Surrogate-model predictions

At the ML-predicted r2SCAN+rVV10 level, YAg(110) grown on ZrW2(110) shows a W_sep of 3.19 J m⁻². According to ML-predicted r2SCAN+rVV10, NbAs(101) grown on Pt(100) has a W_sep of 4.34 J m⁻². According to ML-predicted r2SCAN+rVV10, IrSi(010) grown on bcc W(100) has a W_sep of 4.64 J m⁻². At the ML-predicted r2SCAN+rVV10 level, Im-3m Fe(110) on R-3c Al2O3(0001) (remark: this method failed a lab check: work of separation) shows a W_sep of 1.45 J m⁻². At the ML-predicted r2SCAN+rVV10 level, FeNi3(111) grown on VN(100) shows a W_sep of 2.71 J m⁻². According to ML-predicted r2SCAN+rVV10, cubic HfO2(110) grown on NiSi3P4(100) has a W_sep of 0.64 J m⁻². According to ML-predicted r2SCAN+rVV10, Pm-3m YbHg(100) on Pm-3m ScPd3(100) has a W_sep of 3.18 J m⁻². According to ML-predicted r2SCAN+rVV10, Pt2B(0001) grown on orthorhombic BaTiO3(010) (remark: this method failed a lab check: work of separation) has a W_sep of 1.29 J m⁻². According to ML-predicted r2SCAN+rVV10, OsSi(100) grown on CdAs2O6(10-10) has a W_sep of 3.23 J m⁻². According to ML-predicted r2SCAN+rVV10, TaN(11-20) (P-62m) grown on MnPd(001) has a W_sep of 3.31 J m⁻². At the ML-predicted r2SCAN+rVV10 level, Cu3Al(100) grown on MoSi2(101) shows a W_sep of 3.19 J m⁻². According to ML-predicted r2SCAN+rVV10, Hf3Ge2(110) grown on MoN(11-20) has a W_sep of 3.99 J m⁻². At the ML-predicted r2SCAN+rVV10 level, TiC(100) grown on Cu2O(110) (remark: this method failed a lab check: work of separation) shows a W_sep of 1.83 J m⁻². According to ML-predicted r2SCAN+rVV10, I41/amd TiO2(101) on Ama2 Sr2SnS4(010) has a W_sep of 0.66 J m⁻². At the ML-predicted r2SCAN+rVV10 level, NbB(111) grown on Ni3Si(111) shows a W_sep of 4.52 J m⁻². According to ML-predicted r2SCAN+rVV10, HfW2(100) grown on HgI2(001) (remark: this method failed a lab check: work of separation) has a W_sep of 2.24 J m⁻². According to ML-predicted r2SCAN+rVV10, K(110) grown on FeRh(110) has a W_sep of 1.1 J m⁻². According to ML-predicted r2SCAN+rVV10, Al(111) grown on ZrRh3(111) has a W_sep of 4.76 J m⁻². According to ML-predicted r2SCAN+rVV10, MoB2(10-14) grown on Ca(100) has a W_sep of 2.31 J m⁻². At the ML-predicted r2SCAN+rVV10 level, MgTe(11-20) grown on MoO3(100) shows a W_sep of 0.58 J m⁻². According to ML-predicted r2SCAN+rVV10, Fm-3m Pd(110) on I41md NbAs(103) has a W_sep of 3.16 J m⁻². According to ML-predicted r2SCAN+rVV10, Pm-3m LuMg(100) on C2/m CoGe(110) has a W_sep of 3.58 J m⁻². At the ML-predicted r2SCAN+rVV10 level, Cu(111) grown on BaMg2P2(10-11) (remark: this method failed a lab check: work of separation) shows a W_sep of 1.25 J m⁻². At the ML-predicted r2SCAN+rVV10 level, YPt2(110) grown on GaSb(110) (remark: this method failed a lab check: work of separation) shows a W_sep of 2.05 J m⁻². According to ML-predicted r2SCAN+rVV10, BaF2(111) grown on Si(100) has a W_sep of 0.89 J m⁻². According to ML-predicted r2SCAN+rVV10, Pm-3n Nb3Sn(100) on Fd-3m ZrW2(110) has a W_sep of 4.65 J m⁻². According to ML-predicted r2SCAN+rVV10, GaP(100) grown on AlGaAs2(001) [zincblende (100)] has a W_sep of 1.97 J m⁻². At the ML-predicted r2SCAN+rVV10 level, V3Si(111) grown on TaNi2(110) shows a W_sep of 4.29 J m⁻². According to ML-predicted r2SCAN+rVV10, the V(110)–C-terminated Ti3AlC(111) (antiperovskite type) interface (remark: this method has passed no lab check, and failed one on pairs that react) has a W_sep of 5.46 J m⁻². According to ML-predicted r2SCAN+rVV10, CoPt(100) grown on Nb3Sn(111) has a W_sep of 4.8 J m⁻². At the ML-predicted r2SCAN+rVV10 level, NbSe2(0001) grown on TaO2(110) shows a W_sep of 0.57 J m⁻². According to ML-predicted r2SCAN+rVV10, PdGa(110) grown on MgWO4(010) (remark: this method failed a lab check: work of separation) has a W_sep of 0.61 J m⁻².